Estimates, from a fitted model

For each compound: ML-estimated elastic constant C44 [GPa]; ML-estimated Debye temperature [kelvin]; ML-estimated highest zone-center phonon frequency [wavenumbers]; ML-estimated modulus of compression [GPa]
DyLi, 22 192 253 28.5
K3Mg2Cl7, 11 284 322 27.1
Ti0.57Mo0.43N0.98, 160 737 571 303
SrLaCd2As3, 28 241 200 51
Mn3Al2(CO4)3, 56 611 1465 128
ZrO12, 7.0 269 1472 16.9
AgH (silver hydride), 23 233 1050 55
TmNi2B2Sn, 69 365 658 160
Eu0.92Nd0.08, 16 121 108 12.8
cubic NaI0.9Br0.1 (#225), 7.7 168 134 16.7
Ca3MgNb2O9, 80 559 819 144
Fe2.925Ca0.0794Cd0.0016Co0.069Al1.9Si3O12, 90 707 1010 179
Ni0.3Co0.7F2, 43 434 534 106
HoCdPd4, 62 260 239 136
DyBMo, 50 343 567 139
ordered Cs0.5Rb0.5Br, 5.3 138 90.3 14.5
LiSe, 13 262 362 27.5
ZnFe2As4O10, 20 328 845 52
Li6TiNb2Te3O16, 42 417 858 64
Zn0.97Ba0.03IF, 9 171 404 22.2
InC2, 15 314 1485 86
Al0.58Pt3.42, 90 249 265 266
hexagonal LiNiF3 (#194), 38 499 565 79
La2ZnPt2O8, 55 348 673 156
Gd0.43Dy0.57, 22 173 122 39.4
K2AgBiF6, 11 218 466 41.1
cubic ZnS0.26O0.74 (#216), 59 384 499 117
TiN0.9207O0.0093, 180 852 570 304
AsH5, 2.7 209 2491 5.0
Fe3As, 48 320 299 121
Ti0.85Al1.15, 90 558 364 109
Na2SF6, 12 275 707 21.6